Neural-network predictions for real and hypothetical materials (not simulated directly):

With ML-r2SCAN+rVV10, we obtain for SrPtIn6 (space group P-6m2) a bulk modulus K of 57 GPa.
Calculations on a crystalline Ti3HfN4/HfSiO4 gate stack, with 7 O/nm² at the interface with ML-r²SCAN (remark: a learned potential made the glass; this method failed a lab check) yield an effective metal work function of 5.61 eV.
With ML-r2SCAN+rVV10 with HSE06 band edges, we obtain for an I4/mmm Pt2Si(100) contact to I41/a CaMoO4(112) (remark: this method failed a lab check) an n-SBH of 0.86 eV.
With ML-HSE06 with spin–orbit coupling, we obtain for a GaAs/AlAsP (68.75% P) heterostructure, (110) orientation, at the in-plane lattice constant of Ge (remark: this method failed a lab check) a VBO (GaAs relative to AlAs0.3125P0.6875) of 0.81 eV.
With ML-r²SCAN, we obtain for Cs4TaV2PN8 (space group I-42d) a modulus of elasticity in shear of 43.9 GPa.
Calculations on PaGeSn (space group C2/m) with ML-r²SCAN yield a bulk modulus K of 89 GPa.
With ML-HSE, we obtain for Mg3Al10CdGe4P18 (space group P-43n) an estimated energy gap of 2.26 eV.
Calculations on a calcium self-interstitial in orthorhombic calcium scandate (space group #62) with ML-r2SCAN with HSE06 band edges (remark: further charges may be stable) yield a transition level ε(0/+1) measured from the VBM of 5.04 eV.
Calculations on substitutional sodium on the mercury site in monoclinic Hg2Nb2O7 (space group #15) with an ML model of the study of a defect (r2SCAN, against HSE06's band edges) (remark: further charges may be stable) yield an energy of formation of the defect with the Fermi energy at the gap centre, in the growth limit that favours it of 0.49 eV.
With ML-r2SCAN+rVV10, we obtain for Pt(111) bonded to TiB(210) (remark: this method failed a lab check) a work of separation (WoS) of 5.04 J/m².
With ML-r2SCAN+rVV10, we obtain for Pb5SeSBr6 (space group P-1) a bulk modulus K of 24.7 GPa.
With ML-r2SCAN+rVV10, we obtain for amorphous Se54In24Sn12Te10 (remark: a learned potential made the glass) a Young's modulus of 29.6 GPa.
Calculations on a Hf5Ge3/GaN(10-10) stack with ML-r²SCAN yield a specific interfacial energy of 0.57 J/m².
With ML-r²SCAN, we obtain for the (112) tetragonal ordered Zr0.8Ti0.2Fe surface (space group #123) a work function of 3.79 eV.
Calculations on Ta7TeH4S2 (space group P4/nmm) with ML-r²SCAN yield a bulk modulus K of 66 GPa.
With ML-HSE, we obtain for the (010) monoclinic copper tungstate surface (space group #13) (from the bulk band edges) an ionization potential (IP) of 7.97 eV.
Calculations on the (011) orthorhombic BaLaAuTe2S surface (space group #63) (from the bulk band edges) with ML-r2SCAN+rVV10 yield an ionization potential (IP) of 5.27 eV.
Calculations on Pt2NiIn (space group P4/mmm) with ML-r²SCAN yield a bulk modulus K of 198 GPa.
With ML-r²SCAN, we obtain for monoclinic TlCd2O2(BO3) (space group #12) a modulus of elasticity in shear of 37.6 GPa.
With ML-r²SCAN, we obtain for Nb3Ni on amorphous Al2O3 (remark: a learned potential made the glass; this method failed a lab check) an effective metal work function of 3.93 eV.
Calculations on a BiAl0.75Sc0.25O3/Ba0.5Ca0.5HfO3 heterostructure, (001) orientation, at the in-plane lattice constant of NdGaO3 with an ML model of a dielectric-dependent hybrid with spin–orbit coupling (remark: this method failed a lab check) yield a CBO (Ba0.5Ca0.5HfO3 relative to BiAl0.75Sc0.25O3) of 1.67 eV.
Calculations on monoclinic CsCu3TiTe4 (space group #11) with ML-r²SCAN yield a modulus of elasticity in shear of 11.1 GPa.
Calculations on Sm on K's site in K2ZrSi3O9 (space group P63/m) (in the growth that favours it most) with ML-r2SCAN with HSE06 band edges (remark: further charges may be stable) yield a defect formation energy E^f for a mid-gap Fermi level of -0.24 eV.
With ML-HSE, we obtain for orthorhombic ordered ZnSe0.8S0.2 (space group #44) an ε_inf of 5.89.
With ML-r²SCAN, we obtain for a neutral O vacancy in HoVO4 (space group I41/amd) (O-rich) an E_form of 5.82 eV.
Calculations on monolayer antimonene on TaN(110) with ML-r2SCAN+rVV10 yield an unrelaxed work of separation W_sep of 2.48 J/m².
With ML-r²SCAN, we obtain for tetragonal BaAg2Sb2 (space group #139) an electron-phonon resistivity at 300 K of 46.3 μΩ-cm.
With ML-r²SCAN, we obtain for orthorhombic Ti9Mo3C10N5 (space group #65) a bulk modulus K of 284 GPa.
With ML-r2SCAN+rVV10, we obtain for BL SO2 (remark: this method failed a lab check) an interlayer separation energy of 0.193 J/m².
Calculations on Pd7InCu2 (space group Immm) with ML-r²SCAN yield a heat of formation of -0.21 eV atom⁻¹.
Calculations on monoclinic Ca3NiGa3 (space group #12) with ML-r²SCAN yield an electron-phonon resistivity at 300 K of 49 μΩ-cm.
Calculations on amorphous Al2O3-HfO2-ZrO2-TiO2 (molar ratio 22:28:28:22) with ML-r²SCAN (remark: a learned potential made the glass) yield an ε_s of 17.6.